Rough figures, taken from calculations and perturbed at random

alpha-quartz SiO2 [P3221], complex of nitrogen in place of one oxygen atom and a fluorine atom at an interstitial site by approximate HSE06 (remark: N_O–F_i can rearrange into a lower defect) => ε(+1/0) measured down from the conduction band edge 5.63 eV
HfZrO4 [Pc], Al on Hf's site, an ordered alloy by approximate HSE06 => 0/-1 thermodynamic level below the CBM 4.84 eV